Calculated results with some random noise added

Within approximate hybrid DFT (HSE06), a F–S defect pair (Fᵢ–S_{O}) in baddeleyite-type HfO₂ (remark: S_O–F_i can rearrange into a lower defect; F_i can rearrange into a lower defect) is found to have a binding energy Eb (> 0 is attractive) for (S_{O}-Fᵢ)⁻ from S_{O}⁰ + Fᵢ⁻ of 0.89 eV.
A H–Y defect pair (Hᵢ–Y_{Hf}) in ordered Hf₀.₅Zr₀.₅O₂ (space group Pc, monoclinic) (ordered alloy) was studied in approximate hybrid DFT (HSE06), where its binding energy Eb (> 0 is attractive) for (Y_{Hf}-Hᵢ)⁺ from Y_{Hf}⁰ + Hᵢ⁺ equals -0.01 eV.
Within approximate hybrid DFT (HSE06), a Mg–Ge defect pair (MgAl–GeAl) in sapphire (Al₂O₃) is found to have a binding energy Eb (> 0 is attractive) for (Ge_{Al}-Mg_{Al})²⁻ from Ge_{Al}⁻ + Mg_{Al}⁻ of -0.03 eV.
Within approximate hybrid DFT (HSE06), a vacancy–Sn defect pair (VZn–SnZn) in ZnO (zinc oxide) is found to have a binding energy Eb (> 0 is attractive) for (Sn_{Zn}-V_{Zn})⁺ from Sn_{Zn}²⁺ + V_{Zn}⁻ of 1.98 eV.
A vacancy–Hf defect pair (VGe–HfGe) in α-quartz GeO₂ was studied in approximate hybrid DFT (HSE06) (remark: v_Ge can rearrange into a lower defect), where its binding energy Eb (> 0 is attractive) for neutral defects equals 1.84 eV.
A vacancy–N defect pair (VIn–NO) in cubic In₂O₃ was studied in approximate hybrid DFT (HSE06), where its binding energy Eb (> 0 is attractive) for neutral defects equals 3.83 eV.
Within approximate hybrid DFT (HSE06), N on Si's site next to interstitial N in diamond cubic Si (space group Fd-3m) is found to have a binding energy Eb (> 0 is attractive) for (N_{Si}-Nᵢ)⁰ from N_{Si}⁰ + Nᵢ⁰ of 2.64 eV.
Within approximate hybrid DFT (HSE06), a vacancy–vacancy defect pair (VO–VLa) in rhombohedral perovskite AlLaO₃ is found to have a binding energy Eb (> 0 is attractive) for (V_{La}-V_{O})⁺ from V_{La}⁻ + V_{O}²⁺ of 0.67 eV.
Within approximate hybrid DFT (HSE06), Zn on Al's site next to interstitial H in wurtzite AlN (space group P63mc) is found to have a binding energy Eb (> 0 is attractive) for EF at midgap of 1.35 eV.
A vacancy–Ca defect pair (VO–CaGa) in monoclinic Ga₂O₃ was studied in approximate hybrid DFT (HSE06), where its binding energy Eb (> 0 is attractive) for (Ca_{Ga}-V_{O})²⁺ from Ca_{Ga}⁰ + V_{O}²⁺ equals 0.75 eV.
Within approximate hybrid DFT (HSE06), a Zn–N defect pair (ZnGa–NO) in InGaZnO₄ (indium gallium zinc oxide) (space group P2/m, monoclinic) (ordered alloy) is found to have a binding energy Eb (> 0 is attractive) for (N_{O}-Zn_{Ga})⁻ from N_{O}⁰ + Zn_{Ga}⁻ of 0.32 eV.
Within approximate hybrid DFT (HSE06), a Be–As defect pair (BeB–AsB) in cubic BAs is found to have a binding energy Eb (> 0 is attractive) for (As_{B}-Be_{B})⁺ from As_{B}²⁺ + Be_{B}⁻ of 0.98 eV.
A B–Al defect pair (BSi–AlSi) in β-Si₃N₄ (space group P6₃/m, hexagonal) was studied in approximate hybrid DFT (HSE06), where its binding energy Eb (> 0 is attractive) for (Al_{Si}-B_{Si})²⁻ from Al_{Si}⁻ + B_{Si}⁻ equals -0.66 eV.
Within approximate hybrid DFT (HSE06), a vacancy–Si defect pair (VAl–SiAl) in AlAs (aluminum arsenide) (remark: Si_Al–v_Al can rearrange into a lower defect; v_Al can rearrange into a lower defect) is found to have a binding energy Eb (> 0 is attractive) for (Si_{Al}-V_{Al})⁰ from Si_{Al}⁺ + V_{Al}⁻ of 0.81 eV.
A vacancy–B defect pair (VC–BC) in zinc-blende SiC was studied in approximate hybrid DFT (HSE06), where its binding energy Eb (> 0 is attractive) for (B_{C}-V_{C})⁻ from B_{C}⁻ + V_{C}⁰ equals 0.76 eV.
Within approximate hybrid DFT (HSE06), Al on Mg's site next to Na on Mg's site in MgO (space group Fm-3m) is found to have a binding energy Eb (> 0 is attractive) for (Al_{Mg}-Na_{Mg})⁰ from Al_{Mg}⁺ + Na_{Mg}⁻ of 0.35 eV.